Pm-3m NiAl(110) on R-3c InF3(01-12) was studied in ML-r2SCAN+rVV10 (remark: this method failed a lab check), where its work of separation equals 1.09 J/m².